Machine-learning estimates, not calculations

w-AlN, germanium–arsenic defect pair (GeAl–AsN) by estimated DFT-HSE06 → binding energy of the complex (As_N[2+] + Ge_Al[+] -> (As_N-Ge_Al)[3+], > 0 is attractive) -0.84 eV
alpha-Al2O3 (No. 167), potassium–iron defect pair (K_i–Fe_Al) by ML-predicted DFT-HSE06 → binding energy of the complex (Fe_Al[2+] + K_i[+] -> (Fe_Al-K_i)[3+], > 0 is attractive) -0.68 eV
monoclinic HfO2 (No. 14), carbon–tantalum defect pair (C_i–Ta_Hf) by ML-estimated DFT-HSE06 → binding energy of the complex (Ta_Hf[+] + C_i[4+] -> (Ta_Hf-C_i)[5+], > 0 is attractive) -0.8 eV
wurtzite GaN (P63mc), As on N's site next to F on N's site by surrogate DFT-HSE06 → binding energy of the complex (Fermi energy at mid-gap, > 0 is attractive) 0.21 eV
ceria (CeO2) (No. 225), tungsten–sodium defect pair (WCe–NaCe) by ML-estimated DFT-HSE06 → binding energy of the complex (Na_Ce[+] + W_Ce[2+] -> (Na_Ce-W_Ce)[3+], > 0 is attractive) 0.28 eV
4H-SiC (P63mc), Ge on Si's site next to interstitial Ni by ML-DFT-HSE06 → binding energy of the complex (Ge_Si[0] + Ni_i[-] -> (Ge_Si-Ni_i)[-], > 0 is attractive) 0.07 eV
HfZrO4 (No. 7), lithium–germanium defect pair (LiHf–GeZr), modeled as an ordered alloy by surrogate DFT-HSE06 → binding energy of the complex (Ge_Zr[+] + Li_Hf[0] -> (Ge_Zr-Li_Hf)[+], > 0 is attractive) 0.8 eV
molybdenite (MoS2) (No. 194), silicon–niobium defect pair (SiMo–NbMo) by ML-DFT-HSE06 → binding energy of the complex (Nb_Mo[-] + Si_Mo[2-] -> (Nb_Mo-Si_Mo)[3-], > 0 is attractive) -0.86 eV
diamond-cubic Ge, nitrogen–tellurium defect pair (N_i–Te_Ge) by ML-DFT-HSE06 → binding energy of the complex (neutral defects, > 0 is attractive) 1.29 eV
zinc blende AlAs (No. 216), antimony–cadmium defect pair (SbAl–CdAl) by estimated DFT-HSE06 → binding energy of the complex (Fermi energy at mid-gap, > 0 is attractive) 0.65 eV
zinc blende InP, zirconium–tin defect pair (ZrIn–SnIn) by ML-predicted DFT-HSE06 → binding energy of the complex (Fermi energy at mid-gap, > 0 is attractive) -0.28 eV
beta-Ga2O3 (No. 12), nickel–barium defect pair (Ni_i–Ba_Ga) by ML-DFT-HSE06 → binding energy of the complex (Ba_Ga[-] + Ni_i[0] -> (Ba_Ga-Ni_i)[-], > 0 is attractive) 0.33 eV
zinc oxide, complex formed by a B substitutional on Zn and a S substitutional on O by ML-DFT-HSE06 → binding energy of the complex (Fermi energy at the valence band edge, > 0 is attractive) 0.22 eV
Si-I, iron–bismuth defect pair (Fe_i–Bi_Si) by ML-estimated DFT-HSE06 → binding energy of the complex (Bi_Si[+] + Fe_i[+] -> (Bi_Si-Fe_i)[2+], > 0 is attractive) -0.37 eV
alpha-quartz SiO2 (P3221), Al on Si's site next to As on O's site by ML-DFT-HSE06 → binding energy of the complex (Al_Si[0] + As_O[2+] -> (Al_Si-As_O)[2+], > 0 is attractive) 4 eV
2H-WSe2, hydrogen–boron defect pair (H_i–B_W) by ML-estimated DFT-HSE06 → binding energy of the complex (neutral defects, > 0 is attractive) 1.96 eV